Machine-learning estimates, not calculations

hexagonal AuSn (10-10) on top of hexagonal MoSe2 (0001) by surrogate r2SCAN+rVV10 (remark: this method failed a lab check: work of separation) → ideal work of separation (W_sep) 0.46 J/m2
P4/mmm TaRu(101) on P-6m2 WC(10-10) by surrogate r2SCAN+rVV10 → ideal work of separation (W_sep) 5.19 J/m2